## La2NBr [R-3m]
ML-r2SCAN results
imaginary part of the interband dielectric function at 1.5 eV: 9.6

## CaLa2Ga18Fe3 [P4/mmm]
ML-r2SCAN results
R at λ = 450 nm: 62.4 %

## Al₉Co₄₅P₇Y₂Zn₁₄ [No. 21]
ML-r2SCAN results
CIE 1976 lightness: 78.7

## BaCl₂(001) (Pnma)/ZrSiO₄(100) (I4₁/amd) stack
ML-r2SCAN+rVV10 with HSE06 band edges results
CBM of the film relative to the substrate: 0.61 eV